Estimated by a model fitted to DFT

[surrogate r2SCAN] 3C-SiC, C-site Y with an adjacent C vacancy, q = +1: activation energy for migration = 6.2 eV
[ML-HSE06] ferroelectric orthorhombic HfO2, B_Hf-Mg_Hf complex: binding energy (positive if they attract) (Fermi level at the host's own trapped hole's level) = 1.04 eV